Surrogate-model predictions

Task: estimate the ML-predicted r2SCAN+rVV10 result for a film of PdCoO₂(01-12) on ScB₂(11-20).
Answer: work of separation 3.1 J/m²

Q: What does ML-predicted r2SCAN+rVV10 give for a film of Ru₇B₃(0001) on MgBr₂(0001) (remark: this method failed a lab check: work of separation)?
A: The work of separation is 0.7 J/m².